Machine-learning estimates, not calculations

Compound  Case  Method  Remark  Acceptor ionization energy (0/-) [eV]
theta-Al2O3  V_Al-Ta_Al pair  ML-estimated HSE06  shallow levels aren't counted  1.52